# A fitted model's guesses for possibly hypothetical materials (not first-principles results)

crystal, space group, method, electron polaron mass [m_e]
orthorhombic barium potassium hafnium sulfide (Ba2K2HfS5), Pna2_1, ML-r2SCAN, 2.1